ML-r2SCAN+rVV10 predicts that the interchange of one Pb atom and one Sn atom in SnPbSb₂ (space group R3m) (charge: 0) has a site-exchange energy for two neighboring atoms of -0.05 eV.

ML-r2SCAN+rVV10 predicts that the interchange of one Ge atom and one Si atom in GeSiS₃ (space group P2₁/c) (charge: 0) has a site-exchange energy for two neighboring atoms of 1.68 eV.

ML-r2SCAN predicts that the interchange of one As atom and one Ir atom in IrAs₃ (space group Im3̄) (charge: 0) has a site-exchange energy for two neighboring atoms of 5.47 eV.

ML-r2SCAN+rVV10 gives the interchange of one Bi atom and one Mg atom in Bi₄Os₂Mg (space group Cmcm) (charge: 0) a site-exchange energy for two neighboring atoms of 1.17 eV.

ML-r2SCAN predicts that the interchange of one Sc atom and one Ca atom in Sc₂Ca₃N₄ (space group C2/c) (charge: 0) has a site-exchange energy for two neighboring atoms of 1.34 eV.

ML-r2SCAN gives the interchange of one Ga atom and one Te atom in GaHfTe (space group P4/nmm) (charge: 0) a site-exchange energy for two neighboring atoms of 1.84 eV.

ML-r2SCAN predicts that Al and In on each other's sites in In2Al (space group Pnma) (charge: 0) has a site-exchange energy for two neighboring atoms of 0.28 eV.

ML-r2SCAN gives Pd and Mn on each other's sites in Mn2Al2CoNi2Pd4 (space group I-42m) (charge: 0) a site-exchange energy for two neighboring atoms of 0.18 eV.

ML-r2SCAN predicts that the interchange of one Pd atom and one Au atom in PdAu₇ (space group Fm3̄m) (charge: 0) has a site-exchange energy for two neighboring atoms of 0.15 eV.

ML-r2SCAN gives the interchange of one Ge atom and one Zr atom in Zr₂Ge (space group Pnma) (charge: 0) a site-exchange energy for two neighboring atoms of 3.24 eV.

ML-r2SCAN gives the interchange of one Mn atom and one Hg atom in HgMn₃N (space group Pm3̄m) (charge: 0) a site-exchange energy for two neighboring atoms of 2.23 eV.

ML-r2SCAN gives the interchange of one Ba atom and one Gd atom in Y₂Gd₂BaO₇ (space group P1̄) (charge: 0) a site-exchange energy for two neighboring atoms of 1.68 eV.

ML-r2SCAN gives the interchange of one Sn atom and one Al atom in Sn₃Al₂Lu₄O₁₅ (space group P6₃mc) (charge: 0) a site-exchange energy for two neighboring atoms of 0.82 eV.

ML-r2SCAN+rVV10 predicts that the interchange of one Hg atom and one Zn atom in ZnHg₇Te₈ (space group F4̄3m) (charge: 0) has a site-exchange energy for two neighboring atoms of -0.06 eV.

ML-r2SCAN+rVV10 predicts that the interchange of one Te atom and one Sn atom in SnTe₂ (space group P2₁/c) (charge: 0) has a site-exchange energy for two neighboring atoms of 1.49 eV.

ML-r2SCAN gives the interchange of one Ni atom and one Sr atom in NiSr₄O₅ (space group I4/m) (charge: 0) a site-exchange energy for two neighboring atoms of 2.64 eV.

ML-r2SCAN+rVV10 predicts that Nb and In on each other's sites in Nb3InBi (space group P4mm) (charge: 0) has a site-exchange energy for two neighboring atoms of 1.45 eV.

ML-r2SCAN predicts that the interchange of one Rh atom and one Mg atom in RhMgF₆ (space group C2/m) (charge: 0) has a site-exchange energy for two neighboring atoms of 1.68 eV.

ML-r2SCAN predicts that the interchange of one Ni atom and one Si atom in Ni₂ScSi (space group R3̄m) (charge: 0) has a site-exchange energy for two neighboring atoms of 1.65 eV.

ML-r2SCAN predicts that the interchange of one Pd atom and one Zn atom in PdZnF₆ (space group R3̄) (charge: 0) has a site-exchange energy for two neighboring atoms of 2.42 eV.

ML-r2SCAN gives the interchange of one Ca atom and one Sr atom in CaSrSi (space group P4/nmm) (charge: 0) a site-exchange energy for two neighboring atoms of 0.33 eV.

ML-r2SCAN predicts that the interchange of one In atom and one Cu atom in Al₂CuInS₄ (space group I4̄2m) (charge: 0) has a site-exchange energy for two neighboring atoms of 1.28 eV.

ML-r2SCAN predicts that the interchange of one Nb atom and one W atom in WNb₂O₈ (space group Cm) (charge: 0) has a site-exchange energy for two neighboring atoms of 0.54 eV.

ML-r2SCAN gives the interchange of one Sc atom and one Pd atom in Pd₉Mg₂Sc (space group P4/mmm) (charge: 0) a site-exchange energy for two neighboring atoms of 0.92 eV.